Estimates, from a fitted model

Q: What is the ML-estimated direct gap of Sn0.97Ge0.03Se?
A: 0.95 eV. Q: What is the ML-estimated mean atomic volume of GeBONaH3F3?
A: 13.34 Å³. Q: What is the ML-estimated electrical resistivity of AlCuSm?
A: 67 microhm-centimetres. Q: What is the ML-estimated C13 of F2?
A: 3.45 gigapascals.